TiO₂-SiO₂ glass (molar ratio 50:50) by ML-r²SCAN+rVV10 (remark: a learned potential made the glass) => density (d) 2.87 g/cm3
Al9In2GaAs12 [P-1], Al migration by the interstitial mechanism, charge: 3, path: the easiest by ML-r²SCAN on a learned potential's paths => E_m 1.09 eV
Zr₃₇C₂₈N₂₀H₁₅ glass (ρ = 2.388 g/cm³) by ML-r²SCAN+rVV10 (remark: a learned potential made the glass) => per-atom formation energy -0.94 eV atom⁻¹
MgZn₂BeSe₄ (magnesium zinc beryllium selenide) [Pc, #7] by ML-r²SCAN, without spin-orbit coupling, over all directions => m_e* 0.189 m_e
intermetallic SrSc₄ [I4/m, #87] by ML-r2SCAN meta-GGA => ħω_p 1.75 eV
C₁₄H₁₃N₅OGa [P1̄, #2], neutral V(N), N-rich by ML-r²SCAN+rVV10 => ΔE_f 0.98 eV
GaSb₀.₅As₀.₅/In₀.₆₂₅Al₀.₃₇₅As₀.₈₁₂₅P₀.₁₈₇₅ heterojunction, (001) orientation, at the in-plane lattice constant of InP by ML-HSE06 + spin-orbit coupling (remark: this method failed a lab check) => conduction-band edge of In₀.₆₂₅Al₀.₃₇₅As₀.₈₁₂₅P₀.₁₈₇₅ above that of GaAs₀.₅Sb₀.₅ -0.05 eV
K₂NiF₅ (potassium nickel fluoride) [P4/mmm, #123] by ML-r²SCAN+U => estimated band gap 1.86 eV
GaP channel with an amorphous Al₀.₉In₀.₁O₁.₂₉N₀.₁₄ dielectric by ML-r²SCAN with hybrid band edges (remark: a learned potential made the glass; this method failed a lab check) => ΔE_c (Al₀.₉In₀.₁O₁.₂₉N₀.₁₄ relative to GaP) 0.71 eV
Ag(001)/olivine-type BeAl₂O₄(100) interface by ML-r²SCAN+rVV10 (remark: this method failed a lab check) => W_sep 1.22 J/m^2
Be3Si2O7 [P21] by ML-r2SCAN meta-GGA => isotopically pure average lattice thermal conductivity at 300 K (r2SCAN, BTE) 36 W m⁻¹ K⁻¹
LiCoTlF₆ (lithium cobalt thallium fluoride) [P4₂nm, #102] by ML-r²SCAN+U => m_e* 0.69 m_e
PtAl₂/6H-SiC(0001) by ML-r2SCAN meta-GGA => interfacial energy γ 1.92 J/m^2
C8H16N6MgO4 [P21/c] by ML-r²SCAN+rVV10 => estimated band gap 4.83 eV
NaTlBaCl₆ (sodium thallium barium chloride) [P312, #149] by ML-HSE06 hybrid DFT => estimated band gap 3.72 eV
BaCoO₂ (barium cobalt oxide) [P3₁21, #152] by ML-r²SCAN+rVV10 => E_form -2.09 eV atom⁻¹
Mg₃B₂ (magnesium boride) [R3̄m, #166] by ML-r²SCAN, quasi-harmonic to first order => average linear CTE at 300 K (r2SCAN) 14.8 ×10⁻⁶ K⁻¹
Te₉₂As₈ glass by ML-r²SCAN+rVV10 (remark: a learned potential made the glass) => density (d) 5.70 g/cm3
amorphous Ti32W28Co40 by ML-r²SCAN+rVV10 (remark: a learned potential made the glass) => Young's modulus E 149 GPa
body-centered cubic niobium, Se as a dilute alloying solute by ML-r2SCAN meta-GGA => heat of solution with respect to the pure elemental solute -0.81 eV
intermetallic MgRuGa₂ (1 0 2̄) [P2₁/c, #14] by ML-r2SCAN meta-GGA => E_surf 1.26 J/m^2
intermetallic SrSc₄Pt₅ [R3̄m, #166] by ML-r²SCAN+rVV10 => compression modulus 110 GPa
ZrW₂/BAs(110) by ML-r²SCAN with HSE06 band edges (remark: this method failed a lab check) => electron barrier height 1.25 eV
Zr₃Re₂SiSnO₁₄ [P4₂/mnm, #136] by ML-r2SCAN meta-GGA => estimated band gap 1.26 eV
intermetallic Ba₃Al₅ (2 0 1) [C2/m, #12] by an ML model of the study of adsorption in HSE06+D4 (starting from r²SCAN's structures) => HSE06-D4 E_ad of H -0.66 eV
intermetallic Li₁₁MnBi₅ [P2₁, #4] by ML-r2SCAN meta-GGA (remark: without LO-TO splitting) => highest optical phonon frequency at Γ 375 cm⁻¹
CaGa₄Sb₂O₁₂ [I4/m, #87] by ML-r2SCAN meta-GGA => m_e* 0.33 m_e
intermetallic Ti₄Zn₃Al [P6̄2m, #189] by ML-r2SCAN meta-GGA => compression modulus 114 GPa
Rh₂TaSi (rhodium tantalum silicide) [Cmcm, #63] by ML-r2SCAN meta-GGA => E_form -0.78 eV atom⁻¹
monolayer GeSe on Ru(0001) by ML-r²SCAN+rVV10 with HSE06 band edges (remark: this method failed a lab check) => electron barrier height 0.81 eV
ZrW2 on GaN(10-10) by ML-r2SCAN meta-GGA => interfacial energy γ 0.56 J/m^2
BaCd2(AsO4)2 [R-3] by ML-r2SCAN meta-GGA => G 30.4 GPa